The numbers that follow are not calculations or measurements: all are machine-learned estimates of what the specified method would give. Some random noise has been added.

With surrogate r2SCAN+rVV10, the work of separation for an overlayer of Sn(100) on Ti-terminated Mn5Si3-structured Ti5Si3(0001) with sulfur at an areal density of 9.1 nm^-2 at the buried interface (remark: this method has passed no lab check, and failed one on pairs that react) is about 0.43 J/m^2.
With exchange and correlation described by surrogate HSE, the binding energy (positive if they attract) (between neutral defects) for the nickel-calcium pair (Ni_i–Ca_Al) in θ-Al2O3 (C2/m, No. 12) is about 4.8 eV.
Evaluating the segregation energy (minimum dopant energy over interface sites minus its energy within the semiconductor) for the scandium interstitial at the plane of contact between Fe3Si and Si(111) (remark: an idealized interface) with surrogate r²SCAN gives -2.6 eV.
Entry for a defect pair of a substitutional Bi impurity at the Sb site and a substitutional Cu impurity at the Ga site in zinc-blende gallium(III) antimonide (F-43m, cubic): surrogate HSE E<sub>bind</sub> (energy cost of separating the pair) for neutral pair from neutral constituents = 0.32 eV.
For a system consisting of Ag(001) on Ta-terminated 211 MAX-structured Ta2AlC(0001) with an amount of boron equivalent to 2/3 ML between them (remark: this method has passed no lab check, and failed one on pairs that react), the surrogate r2SCAN+rVV10 relaxed work of separation is 2.6 J/m^2.
